Machine-learning estimates, not calculations

Within ML-HSE06, a C substitutional on O complexed with a Zn substitutional on Zr in monoclinic ZrO2 in P2_1/c is found to have a binding energy (positive if they attract) (Fermi level at mid-gap) of 3.68 eV.
Within ML-predicted HSE06, Cu on Si's site next to Mo on Zr's site in ZrSiO4 in I41/amd is found to have a binding energy (positive if they attract) (Cu_Si(0) + Mo_Zr(+2) → Cu_Si–Mo_Zr(+2)) of 0.45 eV.
Within surrogate HSE06, a Nb substitutional on Ge complexed with the H interstitial in rutile GeO2 in P4_2/mnm is found to have a binding energy (positive if they attract) (Nb_Ge(+1) + H_i(+1) + 2 e⁻ → Nb_Ge–H_i(0)) of 0.09 eV.
A Zr substitutional on Ga complexed with the H interstitial in hexagonal GaN was studied in surrogate HSE06, where its binding energy (positive if they attract) (between neutral defects) equals 1.94 eV.
A Nb substitutional on Al complexed with the Li interstitial in corundum (Al2O3) was studied in ML-predicted HSE06, where its binding energy (positive if they attract) (Nb_Al(0) + Li_i(+1) → Nb_Al–Li_i(+1)) equals 0.3 eV.
Within surrogate HSE06, a Ge substitutional on Si complexed with a Nb substitutional on Si in α-quartz SiO2 is found to have a binding energy (positive if they attract) (Ge_Si(0) + Nb_Si(-1) → Ge_Si–Nb_Si(-1)) of 0.52 eV.
A Be substitutional on Hf complexed with the Co interstitial in monoclinic HfO2 in P2_1/c was studied in surrogate HSE06, where its binding energy (positive if they attract) (Be_Hf(-2) + Co_i(+1) → Be_Hf–Co_i(-1)) equals 1.76 eV.
A Cd substitutional on Mg complexed with the Cr interstitial in MgO in Fm-3m was studied in ML-estimated HSE06, where its binding energy (positive if they attract) (between neutral defects) equals 0.41 eV.
Within ML-HSE06, a Zn substitutional on Si complexed with the H interstitial in 4H-SiC is found to have a binding energy (positive if they attract) (between neutral defects) of 3.57 eV.
A B substitutional on Si complexed with a vanadium substitutional on Si in zinc-blende Si0.5Ge0.5 (an ordered alloy) was studied in ML-HSE06, where its binding energy (positive if they attract) (B_Si(-1) + vanadium_Si(0) → B_Si–vanadium_Si(-1)) equals 0.05 eV.
Hf on Zn's site next to a vacancy of Zn in InGaZnO4 in P2/m (an ordered alloy) was studied in ML-predicted HSE06, where its binding energy (positive if they attract) (Fermi level at the valence band's top) equals -0.7 eV.
Within ML-predicted HSE06, a Na substitutional on Ga complexed with a Zn substitutional on Ga in zinc-blende GaP is found to have a binding energy (positive if they attract) (Na_Ga(0) + Zn_Ga(-1) → Na_Ga–Zn_Ga(-1)) of 0.26 eV.